Machine-learning estimates, not calculations

ML-predicted HSE06 gives Zn on In's site next to interstitial vanadium (V, which isn't a vacancy) in bixbyite In2O3 (space group Ia-3) a binding energy (positive if they attract) (Zn_In(-1) + vanadium_i(+3) → Zn_In–vanadium_i(+2)) of 2.03 eV.
ML-predicted HSE06 gives the Y–Mg complex (Y_Ga–Mg_Ga) in β-gallia a binding energy (positive if they attract) (Mg_Ga(-1) + Y_Ga(0) → Mg_Ga–Y_Ga(-1)) of 0.04 eV.
ML-predicted HSE06 predicts that Cd migration by the interstitial mechanism in SiGe (space group F-43m) (ordered zinc-blende, charge 0) has a migration barrier of 1.11 eV.
ML-predicted HSE06 predicts that a defect pair of the Cl interstitial and a substitutional vanadium impurity at the Si site in 4H-carborundum (remark: shallow levels aren't counted) has a transition level above valence band (+2/+1) of 0.61 eV.
ML-predicted HSE06 predicts that the Se–N complex (Se_O–N_O) in hexagonal germanium oxide (remark: shallow levels aren't counted) has a transition level above valence band (+2/+1) of 1.26 eV.
ML-estimated HSE06 predicts that C on Ga's site next to Ga on As's site in zinc-blende GaAs (space group F-43m) has a binding energy (positive if they attract) (Fermi level at the conduction band's bottom) of 1.53 eV.
estimated HSE06 gives the Mg–C complex (Mg_Mo–C_Mo) in 2H-molybdenum(IV) sulfide (remark: shallow levels aren't counted) a transition level above valence band (0/-1) of 0.39 eV.
ML-predicted HSE06 predicts that the N–Al complex (N_O–Al_Si) in α-quartz silicon dioxide (space group P3221) (remark: shallow levels aren't counted) has a transition level above valence band (+2/+1) of 0.9 eV.